Estimated by a model fitted to DFT

estimated r2SCAN+rVV10 run on cubic Pt(111) on top of hexagonal ZnO(0001)B (remark: this method failed a lab check: work of separation) finished: work of interfacial separation = 1.84 J/m2
estimated r2SCAN+rVV10 run on rhombohedral NaInSe2(11-20) on top of monoclinic As2S3(010) finished: work of interfacial separation = 0.32 J/m2
estimated r2SCAN+rVV10 run on TiN(001) bonded to YF3(111) (β-YF3 type) (remark: this method failed a lab check: a work of adhesion's change between two substrates) finished: work of separation (WoS) = 0.77 J/m2
estimated r2SCAN+rVV10 run on cubic MgPd(110) on top of cubic TiW(111) [bcc (111)] finished: work of interfacial separation = 2.8 J/m2